compound; symmetry; functional; elastic constant (C12) [GPa]
SrGaSbO; P6₃mc, hexagonal; ML-r2SCAN; 43
SrBa2Ni2In2; R-3m; ML-r2SCAN; 27
In₅Si₁₂Pd₄₂; P321, trigonal; ML-r2SCAN; 142
ZnAgSn₅Se₆S₂; R-3m, rhombohedral; ML-r2SCAN; 41
GaTi4O3; Cm; ML-r2SCAN; 106
Nd5Bi4Te; I4/m; ML-r²SCAN+rVV10; 25
Hf3TiC2; P63/mmc; ML-r2SCAN; 84
Nb3Mn2Ru; P4/mmm; ML-r2SCAN; 148